Within ML-hybrid DFT (HSE06), a-Ge23As8Te47S22 (remark: a learned potential made the glass) is found to have an estimated band gap excluding tail states of 1.6 eV. A vacancy on the oxygen sublattice (V_O) in AgGaO2 [R-3m] was studied in ML-DD-RSH-CAM (remark: further charges may be stable), where its (+/0) thermodynamic transition level above the valence band edge equals 1.9 eV. Within ML-r2SCAN+rVV10 with HSE06 band edges, a film of rock-salt KH(110) on antifluorite Be2C(111) is found to have a VBM of the film relative to the substrate of -3.0 eV. Br11ClHfLu2Na2 [Fm-3m] was studied in ML-DFT (r2SCAN), where its B0 equals 16 GPa. Within ML-r2SCAN+rVV10, amorphous Sb83In14Mg3 oxide (remark: a learned potential made the glass) is found to have a formation energy E_f of -1.5 eV/atom. P213 CoSi(110) on I4/mmm Sr2ZnN2(110) was studied in ML-r2SCAN+rVV10 with HSE06 band edges (remark: this method failed a lab check), where its n-SBH equals 0.1 eV. Within ML-HSE06 + spin-orbit coupling, an AlP0.625As0.375/In0.5Al0.3125Ga0.1875P heterostructure, coherently strained to (110)-oriented ZnS (remark: this method failed a lab check) is found to have a CBM of the second layer relative to the first layer of 0.1 eV. CaGa2Se4 [P2] was studied in ML-r2SCAN+rVV10, where its mh equals 0.8 mₑ.